Machine-learned estimates follow: all values approximate what the named method would give, and none is a calculation or measurement. Some random noise has been added.

Property: segregation energy (dopant energy at the best interface site minus that inside the semiconductor); system: the Li_i defect at the boundary between SiGe(110) and a film of Hf5Ge3 (remark: an idealized interface); ML-estimated r²SCAN value: -0.4 eV.
Property: interfacial segregation energy (energy at the preferred interface site, taking the semiconductor interior as zero); system: Te on the Si sublattice at the interface that SiGe(110) forms with RhGe (MnP type) (remark: an idealized interface); ML-estimated r²SCAN value: -2.1 eV.
For one W atom in an interstitial position where TaGe2 meets Ge(110) (remark: an idealized interface), we find the ML-estimated r²SCAN dopant segregation energy (best interface site relative to the semiconductor interior, negative if the interface is preferred) to be -3.44 eV.
ML-estimated r²SCAN | an extra Ti atom between lattice sites where Y meets Ge(111) (remark: an idealized interface) | interfacial segregation energy | -3.0 eV
Using ML-estimated r²SCAN, we find that the segregation energy (dopant energy at the best interface site minus that inside the semiconductor) for N on the Ge sublattice at the Ge(001) face beneath a layer of ZrGe (remark: an idealized interface) is -3.5 eV.
For the dopant segregation energy (best interface site relative to the semiconductor interior, negative if the interface is preferred) of the WB/Si(001) interface with Bi on the Si sublattice (remark: an idealized interface), ML-estimated r²SCAN yields -0.91 eV.
The entry for the Mn interstitial in the interfacial region of Ga (α-gallium)/Si(111) (remark: an idealized interface) records the ML-estimated r²SCAN interface segregation energy (referenced to the dopant inside the semiconductor, negative if the best interface site attracts it) as about -1.7 eV.
What does ML-estimated r²SCAN give for the segregation energy per dopant atom of interstitial W in the interfacial region of Hf5Ge3/SiGe(001) (remark: an idealized interface)? -3.03 eV.
Method: ML-estimated r²SCAN; property: interface segregation energy (referenced to the dopant inside the semiconductor, negative if the best interface site attracts it); structure: B on a host lattice site where Ni3Si meets SiGe(001) (remark: an idealized interface); value: about -0.3 eV.
The short answer is that the ML-estimated r²SCAN solute segregation energy (energy with the dopant at its preferred interface site less that with it in the semiconductor) for an interface between Ta3Sn and Si(110) containing interstitial F (remark: an idealized interface) is about -1.20 eV.
Density functional theory with ML-estimated r²SCAN puts the dopant segregation energy for the Ge_Si substitutional defect where Ta (bcc) meets Si(110) (remark: an idealized interface) at -0.2 eV.
Next is an interstitial Li atom sitting between the Cu3Se2 film and the Si(110) surface (remark: an idealized interface), where ML-estimated r²SCAN puts the bulk-to-interface transfer energy (dopant energy at the best interface site minus that in the semiconductor) at about -1.5 eV.
Q: What is the ML-estimated r²SCAN interface segregation energy for substitutional Ge on the Si site at the interface of Si(001) with an overlayer of TiIr3 (remark: an idealized interface)? A: -0.1 eV.
For the interface segregation energy (lowest-energy interface site minus semiconductor bulk site) for a-Ga2O3 on Si(001) with Mn at an interstitial site at the interface (remark: an idealized interface; a learned potential made the glass), the ML-estimated r²SCAN value is 0.33 eV.
The predicted dopant segregation energy for Se at a site normally held by Si in the interfacial region of La5Si3/Si(001) (remark: an idealized interface), using ML-estimated r²SCAN, is -3.8 eV.
In the ML-estimated r²SCAN description of a single F interstitial at the interface of Ge(110) with an overlayer of Ni2Ge (remark: an idealized interface), the interface segregation energy (lowest-energy interface site minus semiconductor bulk site) is -0.6 eV.
